| Compound | Space group | System | Method | Remark | Result |
|---|---|---|---|---|---|
| CsZn2SnSb3 | P42/mmc | - | ML-r2SCAN | - | shear modulus of elasticity 16.5 GPa |
| calcium chloride | Pnma, #62 | native Cl interstitial | ML-r2SCAN with HSE06 band edges | further charges may be stable | charge-state transition level (0/+) referenced to the VBM 1.95 eV |
| Co2CuGe3 | Pnma, #62 | - | ML-r2SCAN | - | estimated bandgap 0.00 eV |
| amorphous Al60W22Mg18 oxide | - | - | ML-r2SCAN+rVV10 | a learned potential made the glass | density 4.37 g/cm3 |
| GeSn (Sn fraction 0.125)/ZnCdSe (Zn fraction 0.8125) heterojunction, strained to GaAs (001) | - | - | ML-HSE06+SOC | this method failed a lab check | band offset CBM(Zn0.8125Cd0.1875Se) − CBM(Ge0.875Sn0.125) 0.05 eV |
| Zn3GaAl3 | R-3, #148 | - | ML-r2SCAN | - | enthalpy of formation 0.10 eV atom⁻¹ |
| Ti5Si3Ge2Ir10 | R3m, #160 | (10-11)-oriented surface | ML-r2SCAN | - | r2SCAN-calculated adsorption energy E_ads for OH -1.46 eV |
| Al0.56Ta0.22Y0.22O1.72 glass | - | - | ML-r2SCAN | a learned potential made the glass | estimated energy gap including band tails 4.06 eV |
| Cs4KCuO2S | P4/mmm, #123 | - | ML-r2SCAN+rVV10 | - | estimated bandgap 1.01 eV |
| KTa0.5Nb0.5O3/SrZrO3 heterojunction, strained to LaGaO3 (001) | - | - | an ML model of a dielectric-dependent hybrid+SOC | this method failed a lab check | band offset VBM(KTa0.5Nb0.5O3) − VBM(SrZrO3) 0.21 eV |
| Im-3m Ta(110) on Fm-3m Cs2TeBr6(100) | - | - | ML-r2SCAN+rVV10 with HSE06 band edges | this method failed a lab check | Schottky barrier Φ_n 1.12 eV |
| RbCaF3(110) [Pm-3m]/CaSO4(001) [Cmcm] interface | - | - | ML-r2SCAN+rVV10 | this method failed a lab check | W_sep 0.72 J/m² |